Surrogate-model predictions

Q: What does ML-HSE06 give for the C-Cr pair (C_{O}–Cr_{i}) in wurtzite beryllium monoxide [P6_3mc]?
A: The binding energy (positive if they attract) (C_O(0) + Cr_i(+1) → C_O–Cr_i(+1)) is 4.12 eV.

Q: What does ML-HSE06 give for Al on Zr's site next to interstitial Cr in monoclinic ZrO2 [P21/c] (remark: shallow levels aren't counted)?
A: The transition level above valence band (+1/0) is 3.07 eV.

Task: estimate the ML-predicted r2SCAN result for vacancy-mediated Mn diffusion on the Hf sublattice in polar orthorhombic hafnium(IV) oxide (charge state -4).
Answer: migration barrier 2.61 eV

Q: What does ML-estimated HSE06 give for interstitial H next to interstitial Ni in θ-Al2O3 [C2/m] (remark: shallow levels aren't counted)?
A: The transition level above valence band (0/-1) is 4.65 eV.

Q: What does surrogate HSE06 give for the Al-Nb pair (Al_{Ga}–Nb_{Ga}) in beta-gallium sesquioxide?
A: The binding energy (positive if they attract) (Fermi level at the host's own trapped hole's level) is 0.04 eV.

Q: What does estimated HSE06 give for the Te-Cl pair (Te_{Ge}–Cl_{i}) in alpha-germanium (remark: shallow levels aren't counted)?
A: The transition level above valence band (+3/+2) is 0.07 eV.

Q: What does estimated HSE06 give for the Ga-Sc pair (Ga_{Ge}–Sc_{Ge}) in tetragonal germanium(IV) oxide (remark: shallow levels aren't counted)?
A: The transition level above valence band (+1/0) is 0.1 eV.

Q: What does ML-estimated HSE06 give for the F-Ga pair (F_{As}–Ga_{Al}) in zinc-blende aluminium arsenide (remark: shallow levels aren't counted)?
A: The transition level above valence band (+2/0) is 0.86 eV.

Task: estimate the ML-HSE06 result for the C-Si pair (C_{In}–Si_{In}) in CuAu-I ordered In0.5Ga0.5As (ordered alloy).
Answer: binding energy (positive if they attract) (C_In(+1) + Si_In(+1) → C_In–Si_In(+2)) -0.18 eV

Task: estimate the ML-HSE06 result for the Be-La pair (Be_{Ga}–La_{Ga}) in wurtzite gallium mononitride (remark: shallow levels aren't counted).
Answer: transition level above valence band (+1/0) 0.37 eV

Task: estimate the ML-estimated HSE06 result for the As-Sn pair (As_{N}–Sn_{Al}) in wurtzite aluminium nitride.
Answer: binding energy (positive if they attract) (As_N(0) + Sn_Al(+1) → As_N–Sn_Al(+1)) 0.24 eV

Task: estimate the surrogate HSE06 result for interstitial C next to interstitial Co in diamond cubic Si [Fd-3m] (remark: shallow levels aren't counted).
Answer: transition level above valence band (+1/0) 0.53 eV

Task: estimate the ML-estimated HSE06 result for Fe on B's site next to interstitial B in cubic BAs [F-43m] (remark: shallow levels aren't counted).
Answer: transition level above valence band (0/-1) 1.55 eV

Q: What does estimated HSE06 give for a Ti substitutional on Si complexed with a vanadium substitutional on C in 4H-carborundum [P6_3mc]?
A: The binding energy (positive if they attract) (Fermi level at the conduction band's bottom) is 0.69 eV.

Q: What does estimated HSE06 give for Sc on Ti's site next to interstitial H in anatase TiO2 [I41/amd]?
A: The binding energy (positive if they attract) (between neutral defects) is 2.94 eV.

Q: What does ML-predicted HSE06 give for the Be-Ti pair (Be_{Hf}–Ti_{Hf}) in hafnium(IV) silicate (HfSiO4) [I4_1/amd]?
A: The binding energy (positive if they attract) (Fermi level at the valence band's top) is -0.02 eV.